1. BiTe$_3$ (space group Cmcm, orthorhombic): ML-r2SCAN+rVV10 interband imaginary permittivity ε″ at 1 eV 38.0
2. Sr$_{10}$Ag$_5$Sb$_2$As$_3$ (space group Cm, monoclinic): ML-r²SCAN interband imaginary permittivity ε″ at 1 eV 6.9
3. Sr$_2$PtAg$_3$ (space group Cm, monoclinic): ML-r²SCAN interband imaginary permittivity ε″ at 1 eV 18.2
4. Ca$_3$Tb$_3$CuGe$_3$Au$_8$ (space group P1, triclinic): ML-r²SCAN interband imaginary permittivity ε″ at 1 eV 27.7
5. CaLa31 (space group R-3m): ML-r²SCAN interband imaginary permittivity ε″ at 1 eV 51.4
6. Zn3In4Ga3SiSn (space group Cmcm): ML-r²SCAN interband imaginary permittivity ε″ at 1 eV 89
7. LuNiAl (space group P$\bar{6}$2m, hexagonal): ML-r²SCAN interband imaginary permittivity ε″ at 1 eV 28.4
8. Mo$_3$Ir$_4$Pt$_2$ (space group P6$_3$/mmc, hexagonal): ML-r²SCAN interband imaginary permittivity ε″ at 1 eV 59
9. La$_2$ZrAu$_3$Si$_4$ (space group P$\bar{4}$m2, tetragonal): ML-r²SCAN interband imaginary permittivity ε″ at 1 eV 28.1
10. Au4Ir2B3 (space group C2/m): ML-r²SCAN interband imaginary permittivity ε″ at 1 eV 29.8
11. MgGe3 (space group P63/mcm): ML-r²SCAN interband imaginary permittivity ε″ at 1 eV 42.7
12. CaLa$_2$Au$_3$ (space group P4/mmm, tetragonal): ML-r²SCAN interband imaginary permittivity ε″ at 1 eV 25.4
13. ZnIr$_5$ (space group Cmmm, orthorhombic): ML-r²SCAN interband imaginary permittivity ε″ at 1 eV 81
14. Sr$_2$LaSn$_{12}$Bi$_6$Pd$_{12}$ (space group P2/c, monoclinic): ML-r²SCAN interband imaginary permittivity ε″ at 1 eV 40.0
15. Sc5AuGa4 (space group P4/mbm): ML-r²SCAN interband imaginary permittivity ε″ at 1 eV 38.3
16. Ca3RhIn12 (space group P4/mmm): ML-r²SCAN interband imaginary permittivity ε″ at 1 eV 63